| formula | symmetry | system | method | remark | result |
|---|---|---|---|---|---|
| K0.5Ag0.5SbO3/La0.5Y0.5ScO3 on BaSnO3(001) | - | - | an ML model of a dielectric-dependent hybrid + SOC | this method failed a lab check | conduction-band edge of the second layer above that of the first layer 3.95 eV |
| Ba0.5Pb0.5Hf0.5Ti0.5O3/PbTiO3 on SrSnO3(001) | - | - | an ML model of a dielectric-dependent hybrid + SOC | this method failed a lab check | valence-band edge of the first layer above that of the second layer -0.48 eV |
| amorphous bismuth-silver-sulfur (29 at.% Bi, 19 at.% Ag and 52 at.% S) | - | - | ML-r2SCAN | a learned potential made the glass | DC dielectric constant 23.1 |
| Bi<sub>3</sub>O<sub>2</sub>S<sub>3</sub> | I4/mmm, No. 139 | H<sub>i</sub> | an ML model of the study of a defect (r2SCAN+rVV10, against HSE06's band edges) | further charges may be stable | E<sub>f</sub>(defect) at E<sub>F</sub> = (E<sub>V</sub> + E<sub>C</sub>)/2 for the most favorable chemical potentials 0.82 eV |
| a-HfO<sub>2</sub> with a crystalline Mg<sub>3</sub>Zr metal gate | - | - | ML-r2SCAN | a learned potential made the glass; this method failed a lab check | eWF 3.43 eV |
| TbTa<sub>6</sub>SiGe<sub>2</sub> | Pm, No. 6 | - | ML-r2SCAN | - | bulk modulus B<sub>0</sub> 178 GPa |
| AlN(10−10) (wurtzite structure) with a TiAl(101) overlayer | - | - | ML-r2SCAN+rVV10 with HSE06 band edges | - | n-type Schottky barrier height 2.65 eV |
| P4/nmm LiOH(001) on I4/mmm Ba2ZnN2(001), fit 2 | - | - | ML-r2SCAN+rVV10 with HSE06 band edges | - | valence-band edge of the film above that of the substrate -4.34 eV |
| La<sub>2</sub>Si<sub>7</sub>C<sub>5</sub>N<sub>4</sub>F<sub>2</sub> | Cmc2<sub>1</sub>, No. 36 | temperature: 300 | ML-r2SCAN | - | κ<sub>L</sub> (avg., isotopically pure, 300 K, r2SCAN-BTE) 10.2 W/mK |
| Be<sub>8</sub>CdHgS<sub>10</sub> | R-3m, No. 166 | - | ML-r2SCAN, quasi-harmonic to first order | - | α<sub>V</sub>/3 at 300 K (r2SCAN) 8.3 ×10⁻⁶ K⁻¹ |
| GePN3 | Cc | (010) surface | ML-r2SCAN | - | surface energy 1.62 J/m^2 |
| BaTi<sub>3</sub>Ga<sub>5</sub>Ni<sub>3</sub>Rh<sub>6</sub> | Fmmm, No. 69 | - | ML-r2SCAN | - | modulus of rigidity 53 GPa |